These calculated values have been blurred a little, so none is exact

According to approximate HSE06, a complex of N at a site normally held by O and a single S atom replacing O at nearest-neighbour separation in wurtzite ZnO in P63mc (remark: N_O–S_O can rearrange into a lower defect) has a neutral complex dissociation energy of 0.61 eV. At the approximate HSE06 level, a nearest-neighbor pair of a P_C substitution and fluorine at a carbon site in 4H-SiC in P63mc shows a binding energy (positive if they attract) (F_C(0) + P_C(+1) → F_C–P_C(+1)) of 1.55 eV. According to approximate HSE06, the nearest-neighbour pair of a single Sn atom replacing Si and the Na_i defect in α-quartz SiO2 has a binding energy (Fermi level at mid-gap) of -0.32 eV. According to approximate HSE06, N in place of one O atom beside an Al_Hf substitution in HfO2 in Pca21 has a E_B (neutral) of 1.92 eV. According to approximate HSE06, the Ca_Al-La_Al complex in α-Al2O3 in R-3c has a binding energy of the complex formed via Ca_Al(0) + La_Al(0) → Ca_Al–La_Al(0) of 1.13 eV. At the approximate HSE06 level, a complex of Ge in place of one Ga atom and S at an O site in β-Ga2O3 in C2/m shows a defect-pair binding energy for Ge_Ga(+1) + S_O(0) → Ge_Ga–S_O(+1) of -0.11 eV. At the approximate HSE06 level, interstitial H next to interstitial H in bixbyite In2O3 shows a binding energy at E_F = the conduction band's bottom of -0.38 eV. According to approximate HSE06, a nearest-neighbor pair of an extra, interstitial Be atom and Be replacing a Ga atom in wurtzite GaN in P63mc has a binding energy (positive if they attract) (between neutral defects) of 4.88 eV.